Surrogate-model predictions

TaC (Fm-3m), Pd migration by the vacancy mechanism, rock-salt, on Ta's site, paired with a vacancy of Ta by surrogate DFT-r2SCAN → migration barrier 4.14 eV
ZnTe, manganese diffusing interstitially, neutral by ML-predicted DFT-r2SCAN → migration barrier 0.45 eV